# Approximate values from a learned model for known or invented materials

ZnBi₂O₄ (P4₂/mbc, No. 135), nickel substitutional on zinc
functional: ML-r2SCAN with HSE06 band edges
remark: further charges may be stable
transition level above valence band (0/-1): 3.5 eV

Al2SnS4 (Cccm)
functional: ML-r2SCAN and r2SCAN+rVV10
static permittivity: 48

PaTi5Ni4 (P-1), (2-21) surface
functional: ML-PBEsol
work function: 3.9 eV

C₂HCl₅ (P2₁/c, No. 14)
functional: ML-r2SCAN+rVV10
mean electron mass: 3 m_e

Rb₂SnBr₆ (rubidium hexabromostannate) (Fm-3m, No. 225)
functional: ML-r2SCAN+rVV10
mean electron mass: 0.3 m_e

Pr₂Si₂O₇ in contact with 4H-SiC
functional: ML-r2SCAN with hybrid band edges
remark: a learned potential made the glass; this method failed a lab check; 4f levels left out
electron barrier: 1.6 eV

MgNbBr₆ (P-31c, No. 163)
functional: ML-r²SCAN
electronic permittivity by r2SCAN: 4.4

ThTa₃Ga₂Mo₂ (P2₁/m, No. 11)
functional: ML-r²SCAN
energy of formation: -0.2 eV/atom

amorphous Cr66Si34
functional: ML-r²SCAN
remark: a learned potential made the glass
density: 5.8 g/cm³

La₆Ga₁₁SbO₂₈ (C2, No. 5)
functional: ML-r²SCAN
energy of formation: -2.6 eV/atom

Mg₃Zn₈Cu₂Ag₂Sn₃ (Imm2, No. 44)
functional: ML-r²SCAN
shear modulus: 29 GPa

W₄Mo₃ (I4/mmm, No. 139)
functional: ML-r²SCAN
shear modulus: 148 GPa

ScZr₂Ni₃ (P4/mmm, No. 123)
functional: ML-r²SCAN
plasma frequency: 5.0 eV

Cs₅Ag₅ZnP₄ (P2/m, No. 10)
functional: ML-r²SCAN
estimated band gap: 1.5 eV

Y₆GaBi₂ (P-62m, No. 189)
functional: ML-r2SCAN+rVV10
plasma frequency: 1.8 eV

As₂TeSeS (P-1, No. 2)
functional: ML-HSE06
electronic permittivity: 9